a-Al14Se43S43 | ML-r2SCAN (remark: a learned potential made the glass) | DC dielectric constant 7.5